# Output of a DFT surrogate for materials that may not exist

Crystal, Space group, Case, Functional, Remark, Result
trigonal zirconium silver hydride (Zr2AgH3), "P-3m1, #164", -, ML-DFT (r2SCAN), -, resistivity at 300 K 51 μΩ cm
rhombohedral Fr2Cs2TiSnF12 (10-17), "R-3m, #166", -, ML-DFT (r2SCAN), -, ionization potential 7.68 eV
Na2ErWO4(PO4), Ibca, (011) surface, ML-DFT (r2SCAN), -, surface energy 0.57 J/m²
zirconium nitride (100) [Fm-3m] on calcium hexafluoroplatinate (11-20) [R-3], -, -, ML-r2SCAN+rVV10 with HSE06 band edges, this method failed a lab check, electron barrier 1.18 eV
orthorhombic KCu2Nb2CoO9, "C222_1, #20", -, ML-DFT (r2SCAN), -, estimated band gap 0.67 eV
GaMnRhSi2, I-4m2, -, ML-DFT (r2SCAN), -, estimated band gap 0.00 eV
triclinic Ca7MgGe8B16O48, "P-1, #2", -, ML-r2SCANh, -, static dielectric constant 9.3
tetragonal copper iron sulfide (Cu5FeS4), "I-4m2, #119", -, ML-DFT (r2SCAN), -, electronic permittivity 13.7
orthorhombic Mn3SiSb, "Pnma, #62", -, ML-r2SCAN+rVV10, -, estimated band gap 0.00 eV
tetragonal Sr4Sb2O, "I4/mmm, #139", -, ML-DFT (r2SCAN), -, shear modulus 30.2 GPa
single-layer tin monosulfide in contact with indium(001), -, -, ML-r2SCAN+rVV10, -, unrelaxed work of separation 0.47 J/m²
rhombohedral cobalt ruthenium silicide (CoRuSi2), "R3, #146", -, ML-DFT (r2SCAN), -, resistivity at 300 K 70 μΩ cm